Estimated by a model fitted to DFT

[ML-estimated HSE] monoclinic HfO₂ (P2₁/c, monoclinic), K–Cu complex (Kᵢ–Cuᵢ) (remark: shallow levels aren't counted): (3+/4+) defect level above the top of the valence band = 0.44 eV
[ML-estimated HSE] monoclinic ZrO₂ (P2₁/c, monoclinic), Ge–Cd complex (Ge_Zr–Cd_Zr) (remark: shallow levels aren't counted): (2-/-) defect level below the bottom of the conduction band = 3.88 eV